According to ML-r²SCAN, paired La-on-Zn and Zn-on-La antisites in ZnLa3N (#221) (charge: 0) has a total energy change on exchanging the positions of two nearby atoms of 2.64 eV.
According to an ML model of the study of adsorption in HSE06 (starting from r2SCAN's structures), the sodium dititanate (101) surface (#69) has an adsorption energy E_ads of CO calculated with the HSE06 hybrid functional of -0.35 eV.
At the ML-r²SCAN level, the crystalline MoWN2–a-Al2O3 interface, with 2 interfacial O atoms per nm² (remark: a learned potential made the glass; this method failed a lab check) shows an eWF of 4.38 eV.
At the ML-r2SCAN+rVV10 level, Zr2HfCa3P6O24 (#164) shows a predicted band gap of 4.41 eV.
At the ML-r²SCAN level, Ta6Li5KO12 (#157) shows a bulk modulus K of 166 GPa.
At the ML-r2SCAN+U level, the MnBaB2O5 (001) surface (#14) (from the bulk band edges) shows an ionisation energy of 4.48 eV.
According to ML-HSE06, SrPdF6 (R-3m) has a high-frequency dielectric constant ε∞ of 2.79.
At the ML-r2SCAN+rVV10 level, the (112) surface of Yb2S3 (I-42d) shows a surface energy σ of 0.82 J m-2.
At the ML-r2SCAN+rVV10 level, amorphous Zr0.52Al0.35Bi0.13O1.76 (remark: a learned potential made the glass) shows a gravimetric density of 5.36 g cm⁻³.
According to ML-r2SCAN+rVV10 on a learned potential's paths, P migration by the vacancy mechanism in Sr2ZnSbP (P21/m) (charge: -3, path: the easiest) has an activation barrier for hopping of 1.37 eV.
At the ML-r2SCAN with HSE06 band edges level, phosphorus replacing silicon (PSi) in BaSi2O2N2 (#60) (remark: further charges may be stable) shows an acceptor ionization energy (0/1−) of 4.50 eV.
According to ML-r2SCAN+rVV10 with HSE06 band edges, an orthorhombic YFeO3(001)/cubic Si(100) heterostructure has a valence band discontinuity ΔEv (positive if higher in the film) of -2.44 eV.
At the ML-r²SCAN level, C10H4Br4N2 (#9) (temp. 300 K) shows an isotopically pure lattice thermal conductivity of 1.28 W/(m·K).
According to ML-r2SCAN with HSE06 band edges, Cl on O's site in Ga4SiO8 (C2/m) (remark: further charges may be stable) has a donor level (1+/0) above Ev of 3.97 eV.
According to ML-HSE06 with spin-orbit coupling where it matters, over all directions, Au2MoCa3N6 (#164) has an effective mass of electrons of 0.51 m_0.
At the ML-r2SCAN+rVV10 with HSE06 band edges level, an orthorhombic As2O5(100)/hexagonal CdSe(10-10) heterostructure shows a valence band discontinuity ΔEv (positive if higher in the film) of -2.88 eV.
At the ML-r2SCAN+rVV10 with HSE06 band edges level, D022 NbGa3(101)/1:2 ordered perovskite Ba3MgNb2O9(11-20) (remark: this method failed a lab check) shows an n-type Schottky barrier height of 0.30 eV.
At the ML-HSE06 level, Na5PO4Se (#62) shows a high-frequency dielectric constant ε∞ of 2.71.
According to an ML model of a learned potential, amorphous Si77Rh18Ta5 oxide has a specific mass of 2.72 g cm⁻³.
At the ML-r²SCAN level, Ta3Mn (#12) shows a heat of formation of 0.01 eV atom⁻¹.
At the ML model of the study of a defect (r2SCAN, against HSE06's band edges) level, lithium at an interstitial site (Li(i)) in copper monobromide (#62) (remark: further charges may be stable) shows a formation energy of the defect with the Fermi level at mid-gap, under growth conditions that favour it of 1.53 eV.
At the ML-r2SCAN+rVV10 level, amorphous Zr0.97Si0.03O2 (remark: a learned potential made the glass) shows a gravimetric density of 5.44 g cm⁻³.
According to ML-r²SCAN, Al5Sb3Se3 (I41/acd) has a r2SCAN-BTE orientationally averaged lattice thermal conductivity at 300 K in the isotopically pure limit of 6.7 W/(m·K).
At the ML-r2SCAN+rVV10 level, rhombohedral BiAlO3(11-20) on chalcopyrite CuInTe2(110) (remark: this method failed a lab check) shows a work per unit area to separate the interface into two free surfaces of 0.79 J m-2.